Source of all values: a machine-learned model estimating the named method's output, not calculations or measurements. Some random noise has been added.

Within the ML-r2SCAN approximation, the segregation energy (negative when the best interface site is more stable than a site inside the semiconductor) for a single palladium interstitial in the interfacial region of aluminum/SiGe(110) (remark: an idealized interface) takes the value -2.38 eV.
The binding energy (neutral defects, energy released on pairing) for substitutional S complexed with substitutional Ta (S_Ge–Ta_Ge) in diamond-cubic Ge (Fd-3m), according to ML-HSE06, is 1.2 eV.
The short answer is that the ML-r2SCAN relaxed adhesion energy (work per area to split the interface, minimized over which surface keeps the impurity) for CuPd(110) bonded to Hf-terminated strontium hafnate (101) (orthorhombic perovskite structure) with 9.0e14 nitrogen atoms per square centimetre in between (remark: not checked against measurements) is 0.0 J m-2.
Result for an interstitial nickel atom at the silicon(100) face beneath a layer of NbNi3 (relaxed from COD 1522733) (remark: an idealized interface), ML-r2SCAN level, segregation energy (energy change on moving the dopant from inside the semiconductor to its most stable interface site): -1.4 eV.
Within the ML-HSE06 approximation, the binding energy of the complex (neutral defects, positive if bound) for a pair made of Co incorporated on the Ti sublattice and S incorporated on the O sublattice in anatase (TiO2) takes the value about 1.29 eV.
The table lists the ML-HSE06 complex binding energy (neutral defects, energy released on pairing) for S on O's site next to interstitial N in HfSiO4 (I41/amd) as about 0.55 eV.
For one sulfur atom in an interstitial position at the SiGe3(001) face beneath a layer of ZrN0.19O1.71 (remark: an idealized interface; a learned potential made the glass), the segregation energy (dopant energy at the best interface site minus that inside the semiconductor) expected from ML-r2SCAN is -1.9 eV.
